Q: What does ML-DFT-r2SCAN give for NaLiPdF6 (P-1)?
A: The hole density of states mass is 13 m_e.

Q: What does ML-r2SCAN+rVV10 give for B22H36Ge4O8 (Pban)?
A: The hole density of states mass is 7 m_e.

Q: What does ML-r2SCAN+rVV10 give for Na2ScPuS4 (P2/m)?
A: The hole density of states mass is 3.5 m_e.

Task: estimate the ML-r2SCAN+rVV10 result for ZnH32C22S2O9 (C2/c).
Answer: hole density of states mass 8 m_e

Task: estimate the ML-r2SCAN+U result for Ba3Ti4Mn8Hg9O36 (P21/c).
Answer: hole density of states mass 3.8 m_e

Task: estimate the ML-r2SCAN+U result for Mn2GaSb3O8 (R-3).
Answer: hole density of states mass 10 m_e

Q: What does ML-DFT-r2SCAN give for CrScO2(O2) (Cm)?
A: The hole density of states mass is 5 m_e.

Q: What does ML-DFT-r2SCAN give for NaLi3SeS (C2/m)?
A: The hole density of states mass is 2.2 m_e.

Q: What does ML-r2SCAN+rVV10 give for (NS2)(AsF6) (dithionitronium hexafluoroarsenate) (C2/m)?
A: The hole density of states mass is 8 m_e.

Q: What does ML-DFT-r2SCAN give for Al4C2O8(OH)F3 (Pc)?
A: The hole density of states mass is 10 m_e.

Task: estimate the ML-DFT-r2SCAN result for BaMgPH (R-3m).
Answer: hole density of states mass 2.2 m_e

Q: What does ML-DFT-r2SCAN give for Fr2NbO3F (I4mm)?
A: The hole density of states mass is 3.6 m_e.

Task: estimate the ML-r2SCAN+U result for Co2SrTi3(PO4)6 (P1).
Answer: hole density of states mass 12 m_e

Task: estimate the ML-DFT-r2SCAN result for SbP3O9 (C2/c).
Answer: hole density of states mass 7 m_e

Q: What does ML-r2SCAN+U give for AlVF6 (R-3)?
A: The hole density of states mass is 17 m_e.

Q: What does ML-DFT-r2SCAN give for SrMgNH (R-3m)?
A: The hole density of states mass is 6 m_e.

Q: What does ML-DFT-r2SCAN give for FrGa(SO4)2 (C2/m)?
A: The hole density of states mass is 6 m_e.

Q: What does ML-r2SCAN+rVV10 give for Tl4VS4 (P42/nmc)?
A: The hole density of states mass is 5 m_e.

Q: What does ML-DFT-r2SCAN give for SnDy2S4 (Pnma)?
A: The hole density of states mass is 1.5 m_e.

Q: What does ML-r2SCAN+rVV10 give for Li7SbS2 (Imm2)?
A: The hole density of states mass is 1.5 m_e.

Q: What does ML-DFT-r2SCAN give for Ca2WN3 (P-1)?
A: The hole density of states mass is 4 m_e.

Task: estimate the ML-DFT-r2SCAN result for Ac2SbBr3 (C2/m).
Answer: hole density of states mass 2.8 m_e

Task: estimate the ML-r2SCAN+rVV10 result for Te10H14Pb5O5 (P21).
Answer: hole density of states mass 1.7 m_e

Task: estimate the ML-r2SCAN+rVV10 result for Rb2CaCd2S4 (C2/m).
Answer: hole density of states mass 2.7 m_e